Sc₆Ir₅Ag (Immm, No. 71) by ML-r2SCAN meta-GGA → predicted band gap Eg 0.0 eV
Ag₃CuIn₂(SO₄)₆ (P-1, No. 2) by ML-r2SCANh → predicted band gap Eg 1.1 eV